Estimates for ideal, clean interfaces

crystal & method & remark & W$_{sep}$ [J/m^2] \\
\hline
Fm$\bar{3}$m DyH$_2$(111)/R$\bar{3}$m Ti$_8$C$_5$(0001) junction & ML-predicted r²SCAN+rVV10 & - & 2.9 \\
P4/mmm MnIr(112) on Pbcn W2C(010) & ML-predicted r²SCAN+rVV10 & - & 4.6 \\
I4/mmm Mn$_3$Ga(001)/Fm$\bar{3}$m LaSe(100) junction & ML-predicted r²SCAN+rVV10 & - & 1.6 \\
P4/mmm TiAlN$_2$(001) [rock salt (100)]/P6$_3$/mmc LaSeF(10$\bar{1}$0) junction & ML-predicted r²SCAN+rVV10 & this method failed a lab check: work of separation & 1 \\
P$\bar{3}$m1 TiSe$_2$(0001)/P$\bar{3}$m1 MgO$_2$H$_2$(0001) junction & ML-predicted r²SCAN+rVV10 & this method failed a lab check: work of separation & 0.3 \\
Fm$\bar{3}$m NiSi$_2$(111)/P6$_3$/mcm Zr$_5$Ge$_3$(10$\bar{1}$0) junction & ML-predicted r²SCAN+rVV10 & - & 3.4 \\
P$\bar{3}$m1 Ta$_2$C(0001)/C2/m GaTe(20$\bar{1}$) junction & ML-predicted r²SCAN+rVV10 & this method failed a lab check: work of separation & 1.3 \\
Fm$\bar{3}$m Co(111)/P6$_3$/mmc Ti(10$\bar{1}$0) junction & ML-predicted r²SCAN+rVV10 & - & 4.9 \\